Formula; Symmetry; Method; V/N [A^3/atom]
YPF6; P1, no. 1; ML-r²SCAN+rVV10; 15.8
Ca7SnN6; Ibam; ML-r2SCAN; 16.8